Machine-learning estimates for known or invented materials

* Zr3PtIrCuAl3 (P-6): ML-r²SCAN E_f -0.89 eV per atom
* NbCuZnAl (Pmmm): ML-r²SCAN modulus of rigidity (G) 83 GPa
* MgGa2O4 (P4122), substitutional Fe impurity at the Ga site: ML-r²SCAN with HSE06 band edges (remark: further charges may be stable) acceptor ionization energy (0/-) 4.33 eV
* P3AgAs8 (R-3): ML-r²SCAN+rVV10 predicted energy band gap 0.60 eV